Surrogate-model predictions

Ag(111)/orthorhombic perovskite-type LaInO3(100) stack
functional: ML-r2SCAN+rVV10
remark: this method failed a lab check: a work of adhesion's change between two substrates
work of separation: 0.95 J/m²

film of Sb2Se3(100) on CaZrO3(010)
functional: ML-r2SCAN+rVV10
work of separation: 0.46 J/m²

film of Al(111) on RbSmO2(0001)
functional: ML-r2SCAN+rVV10
remark: this method failed a lab check: work of separation
work of separation: 0.28 J/m²

film of FePd(101) on Cr5B3(001)
functional: ML-r2SCAN+rVV10
work of separation: 4.8 J/m²

Ca(001)/orthorhombic perovskite-type SrSnO3(001) stack
functional: ML-r2SCAN+rVV10
remark: this method failed a lab check: a work of adhesion's change between two substrates
work of separation: 2.72 J/m²

Zr(0001) on HfO2(001) (tetragonal zirconia structure)
functional: ML-r2SCAN+rVV10
remark: this method failed a lab check: a work of adhesion's change between two substrates
work of separation: 2.42 J/m²

Ni(001)/paratellurite-type TeO2(101) stack
functional: ML-r2SCAN+rVV10
remark: this method failed a lab check: a work of adhesion's change between two substrates
work of separation: 1.55 J/m²

film of PtF4(010) on Nd2O2Se(0001)
functional: ML-r2SCAN+rVV10
work of separation: 1.81 J/m²

film of Ga(100) on Ag4SiO4(101)
functional: ML-r2SCAN+rVV10
remark: this method failed a lab check: work of separation
work of separation: 1.61 J/m²

I41md NbAs(001) on Cmc21 MoP2(010)
functional: ML-r2SCAN+rVV10
work of separation: 3.59 J/m²

film of InTe(100) on HoTe(100)
functional: ML-r2SCAN+rVV10
work of separation: 1.1 J/m²

film of K(110) on Zr2Se(100)
functional: ML-r2SCAN+rVV10
work of separation: 0.7 J/m²